Machine-learning estimates, not calculations

[ML-predicted HSE06] 3C-SiC, single Ge atom replacing Si paired with Ge on the Si sublattice at nearest-neighbour distance: binding energy when E_F lies at the valence band's top = -0.06 eV
[ML-HSE06] baddeleyite (ZrO2), complex of Ca in place of one Zr atom and a Sn atom occupying a Zr site (remark: shallow levels aren't counted): -2/-4 transition level relative to the CBM (downward) = 0.68 eV
[ML-predicted r2SCAN] GaP (F-43m), Mn interstitial, q = 0, zinc-blende: migration energy = 0.58 eV
[surrogate HSE06] SiGe (F-43m), interstitial vanadium diffusion, ordered zinc-blende, charge state 0: migration barrier = 1.36 eV
[estimated HSE06] cubic Y2O3 (Ia-3), nearest-neighbour configuration of an extra Ni atom between lattice sites and Ta on the Y sublattice: charge-neutral pair binding energy = 0.8 eV
[ML-HSE06] zinc-blende BAs, Ni interstitial carrying total charge +1: migration enthalpy = 1.13 eV
[surrogate r2SCAN] CdTe (F-43m), Pd on interstitial sites, q = 0, zinc-blende: migration energy = 0.41 eV
[surrogate HSE06] β-Ga2O3, V_Ga-Be_i complex (remark: shallow levels aren't counted): ε(0/-1) above the valence band maximum = 1.71 eV